Estimates, from a fitted model

For each compound: ML-estimated volume per atom V₀ [Å³]; ML-estimated Debye temperature [K]
Ag2Ca3Si4Zn2: 20 356
Cs2F6LaRb: 24 194
Sc15BH5C4Cl25: 20 310
Co3Ga10S9Se9: 22 273
HoNaP2Se6: 25 185
CdCsS3Sm: 29 196
Br3F24GdH3Rb3: 15.8 173
Ti2S1.5N1.5O12: 13.2 382
F3ISi: 23 161
CeMgSi: 24 312
C6H5GaCl2O (P-1): 13.4 210
Au3Fe3Y6Zr4: 22 239
Se8V7: 17.3 322
Eu5Ge3: 30 202
Mg3Mn3O10Ti2: 11.1 587
Cu2Ge3H3I2N3: 18.4 213
Al6Br6KO8S4: 23 246
Br10N3P2SSb: 30 127
Ce7Ge2Ni4: 23 200
Rb2K2GeS4: 30 184
BaCaO6Te2: 17.7 265
CuBRh: 11.1 370
AgH8IN2Zr6: 12.1 377
Dy3Y2Mn2Ag3Ge8: 19.5 298
CsSn2Rh2: 27 173
CoF2HNS5Si7: 18.9 306
Hf2Cu5Si0.25B2P0.75: 12.3 346
O15S4Ta2: 13.7 289
YbAl9Dy2: 19.3 405
TlAuC4S4: 21 151
Cl7O4RhTe4V2: 24 179
Mn2SnS4N3.95P0.05: 21 255